Estimates from a network trained on simulations for real and hypothetical materials.

ML-r2SCAN+rVV10 with HSE06 band edges run on PtTe/1L-ZrNCl (remark: this method failed a lab check) finished: Schottky barrier to the conduction band = 0.29 eV
ML-r2SCAN+rVV10 with HSE06 band edges run on Bi(0001)/1L-MoSi₂N₄ (remark: this method failed a lab check) finished: Schottky barrier to the conduction band = 0.30 eV
ML-r2SCAN+rVV10 with HSE06 band edges run on NiSi₂(111)/1L-WSi₂N₄ (remark: this method failed a lab check) finished: Schottky barrier to the conduction band = 1.47 eV
ML-r2SCAN+rVV10 with HSE06 band edges run on Pt(100)/1L-BiOCl (remark: this method failed a lab check) finished: Schottky barrier to the conduction band = 0.16 eV
ML-r2SCAN+rVV10 with HSE06 band edges run on TiN(100)/1L-PtSe₂ (remark: this method failed a lab check) finished: Schottky barrier to the conduction band = 0.49 eV
ML-r2SCAN+rVV10 with HSE06 band edges run on Os(0001)/1L-ZrSe₂ (remark: this method failed a lab check) finished: Schottky barrier to the conduction band = 0.39 eV
ML-r2SCAN+rVV10 with HSE06 band edges run on AuIn₂(111)/1L-GeSe (remark: this method failed a lab check) finished: Schottky barrier to the conduction band = 0.81 eV
ML-r2SCAN+rVV10 with HSE06 band edges run on monolayer MoSe2 on Zr(0001) (remark: this method failed a lab check) finished: Schottky barrier to the conduction band = 0.72 eV